Neural-network predictions for known or invented materials (not simulated directly).

At the ML-r²SCAN level, the zirconium nitride Zr3N [R-3c, rhombohedral] shows an average linear thermal expansion coefficient at room temperature of 6.2 10⁻⁶/K.
According to ML-r2SCAN, quasi-harmonic to first order, Rh4AuZnGa2 intermetallic [P4/mmm, tetragonal] has a mean linear thermal expansion coefficient at room temperature from r2SCAN of 10.8 10⁻⁶/K.
According to ML-r²SCAN, the calcium zinc bismuth nitride Ca2ZnBiN [P4/mmm, tetragonal] has an average linear thermal expansion coefficient at room temperature of 15.8 10⁻⁶/K.
According to ML-r2SCAN, quasi-harmonic to first order, the zirconium cobalt boride ZrCoB [Cmcm, orthorhombic] has a mean linear thermal expansion coefficient at room temperature from r2SCAN of 7.1 10⁻⁶/K.
At the ML-r2SCAN, quasi-harmonic to first order level, SrRhCu [Imma] shows a mean linear thermal expansion coefficient at room temperature from r2SCAN of 14.1 10⁻⁶/K.
According to ML-r2SCAN, quasi-harmonic to first order, Nb2Ru intermetallic [P42/mnm, tetragonal] has a mean linear thermal expansion coefficient at room temperature from r2SCAN of 5.9 10⁻⁶/K.
At the ML-r2SCAN, quasi-harmonic to first order level, La2ReZn2 [Pnma] shows a mean linear thermal expansion coefficient at room temperature from r2SCAN of 11.7 10⁻⁶/K.
At the ML-r2SCAN, quasi-harmonic to first order level, ZrO5C2 [P-1, triclinic] shows a mean linear thermal expansion coefficient at room temperature from r2SCAN of 8.3 10⁻⁶/K.
According to ML-r2SCAN+rVV10, the magnesium beryllium selenide MgBeSe2 [R3m, rhombohedral] has an average linear thermal expansion coefficient at room temperature of 6.9 10⁻⁶/K.
At the ML-r2SCAN, quasi-harmonic to first order level, RhBO3 [P6322, hexagonal] shows a mean linear thermal expansion coefficient at room temperature from r2SCAN of 4.4 10⁻⁶/K.
At the ML-r2SCAN, quasi-harmonic to first order level, the lithium magnesium bromide Li6MgBr8 [Fm-3m, cubic] shows a mean linear thermal expansion coefficient at room temperature from r2SCAN of 37.4 10⁻⁶/K.
According to ML-r2SCAN, quasi-harmonic to first order, Ga10Si2O19 [Pm, monoclinic] has a mean linear thermal expansion coefficient at room temperature from r2SCAN of 3.6 10⁻⁶/K.